Neural-network predictions for known or invented materials:

[an ML model of the study of a defect (r2SCAN, against HSE06's band edges, with one trapped carrier's self-interaction removed)] CdSiN2 (Pnn2), point defect Sb_i (remark: further charges may be stable): mid-gap defect formation energy in the most favourable chemical-potential limit = 7.01 eV
[ML-r2SCAN with HSE06 band edges] ZnPoGe3S3 (F-43m), Po vacancy, in the growth that favours it most (remark: further charges may be stable): energy of defect formation with the Fermi level at the gap centre = 1.23 eV
[ML-r2SCAN+rVV10 with HSE06 band edges] Cd4BeSe5 (I-4), N on Se's site, in the growth that favours it most (remark: further charges may be stable): energy of defect formation with the Fermi level at the gap centre = 2.90 eV
[ML-r2SCAN with HSE06 band edges] neodymium lutetium scandium oxide (NdLuSc2O6) (Pmn2_1), point defect Lu_Nd, at the defect's most favorable μ limit (remark: further charges may be stable): energy of defect formation with the Fermi level at the gap centre = 0.30 eV
[ML-r2SCAN with HSE06 band edges] Na14Cd2O9 (P-3), Tm on Na's site, in the growth that favours it most (remark: further charges may be stable): energy of defect formation with the Fermi level at the gap centre = 0.81 eV
[an ML model of the study of a defect (r2SCAN, against HSE06's band edges)] cesium thallium selenide (Cs2Tl2Se3) (C2/m), point defect H_i (remark: further charges may be stable): mid-gap defect formation energy in the most favourable chemical-potential limit = 0.98 eV
[ML-r2SCAN+rVV10 with HSE06 band edges] SnTeAs9O4F3 (P1), point defect v_Sn, at the defect's most favorable μ limit (remark: further charges may be stable): energy of defect formation with the Fermi level at the gap centre = 1.31 eV
[ML-r2SCAN with HSE06 band edges] CaCN2 (R-3m), point defect v_Ca, at the defect's most favorable μ limit (remark: further charges may be stable): energy of defect formation with the Fermi level at the gap centre = 3.57 eV